{"compound": "Mn8Sb16O33", "space_group": "Pm", "method": "ML-r2SCAN+U", "static dielectric constant κ": 17}
{"compound": "NaLiPtO2", "space_group": "P321", "method": "ML-DFT-r2SCAN", "static dielectric constant κ": 9}
{"compound": "Br4CrLi", "space_group": "No. 13", "method": "ML-r2SCAN+rVV10 and HSE06", "static dielectric constant κ": 7}
{"compound": "F4MoO", "space_group": "No. 14", "method": "ML-r2SCAN and r2SCAN+rVV10", "static dielectric constant κ": 4.7}
{"compound": "NaBaScSi2O7", "space_group": "P21/m", "method": "ML-r2SCANh", "static dielectric constant κ": 11}
{"compound": "SbScSe3", "space_group": "No. 160", "method": "ML-r2SCAN+rVV10", "static dielectric constant κ": 42}
{"compound": "CdMgOS", "space_group": "No. 156", "method": "ML-r2SCAN and r2SCAN+rVV10", "static dielectric constant κ": 8}
{"compound": "Cu2GeHg4O19Te6", "space_group": "No. 63", "method": "ML-r2SCANh", "static dielectric constant κ": 15}